Estimates for ideal, clean interfaces

β′-TaRu(110)/bcc Li(111) interface
functional: ML-r²SCAN+rVV10
work of separation: 2.46 J m⁻²

Cmcm YSi(010) on Pm-3m Ba3SnO(110)
functional: ML-r²SCAN+rVV10
work of separation: 0.68 J m⁻²